# Machine-learning estimates for possibly hypothetical materials (not simulated directly)

We ran ML-r²SCAN+rVV10 with HSE06 band edges on a TiSe2 contact to ML PtSe2 (remark: this method failed a lab check) and found that its barrier height ΦBn is 1.24 eV.
We ran ML-r²SCAN+rVV10 on the (01-12) trigonal Bi4Ga2S9 surface (P-3c1, #165) (from the bulk band edges) and found that its ionization potential (IP) is 5.15 eV.
We ran ML-r²SCAN and r²SCAN+rVV10 on As2W3O12 (P21/c) and found that its static relative permittivity is 16.2.
When triclinic C3H8Cl5N2NaO2Os (P-1, #2) is calculated with ML-r²SCAN+rVV10, the elastic shear modulus is 6.9 GPa.
When Pd(001) bonded to baddeleyite-type HfO2(111) is calculated with ML-r²SCAN+rVV10 with HSE06 band edges, the barrier height ΦBn is 2.40 eV.
When the (100) orthorhombic FeAlO3 surface (from the bulk band edges) is calculated with ML-r²SCAN+U, the ionization potential (IP) is 7.16 eV.
When an Ag2BaSnSe4(010)/LuPd(100) stack is calculated with ML-r²SCAN+rVV10 (remark: this method failed a lab check), the work of separation (WoS) is 2.30 J/m2.
We ran ML-r²SCAN+rVV10 with HSE06 band edges on a Hf(10-10) contact to ML WSSe (S side down) (remark: this method failed a lab check) and found that its barrier height ΦBn is 0.92 eV.
When the (111) monoclinic Co6InSi2 surface (C2/m, #12) is calculated with ML-DFT (r2SCAN), the work function Φ is 4.43 eV.
When the (101) tetragonal Sc5Ni2Pt surface (I4/mcm, #140) is calculated with an ML model of the study of adsorption in HSE06+D4 (starting from r²SCAN's structures), the H* adsorption energy ΔE_ads (hybrid DFT, HSE06+D4) is -1.19 eV.
We ran ML-BEEF-vdW, on RPBE's structures on the (101) orthorhombic FeAg6Au17 surface (Immm, #71) and found that its ΔE_HCOO* (BEEF-vdW) is -0.85 eV.
When the interface between a-B2Ti2O7 and Si is calculated with ML-r²SCAN with hybrid band edges (remark: a learned potential made the glass; this method failed a lab check), the conduction band offset (B2Ti2O7 relative to Si) is 0.65 eV.
We ran ML-HSE06 with spin–orbit coupling on the interface of Al0.9375Ga0.0625N with Mg0.1875Zn0.8125O (substrate: Cd0.1875Zn0.8125O(0001)) (remark: this method failed a lab check) and found that its valence-band offset (Al0.9375Ga0.0625N minus Mg0.1875Zn0.8125O) is -0.19 eV.
When Pmc21 AlInN2(010) [wurtzite (10-10)] on F-43m CdTe(110) is calculated with ML-r²SCAN+rVV10 with HSE06 band edges, the valence-band offset (AlInN2 minus CdTe) is -0.93 eV.
When glassy B0.96Ba0.04O1.48 is calculated with ML-r²SCAN+rVV10 (remark: a learned potential made the glass), the mass density is 2.18 g/cm^3.
We ran ML-hybrid DFT (HSE06) on a Cd-on-Ge antisite (CdGe) in tetragonal CdGeP2 (I-42d, #122) (remark: further charges may be stable) and found that its (-1/0) defect level above the top of the valence band is 0.16 eV.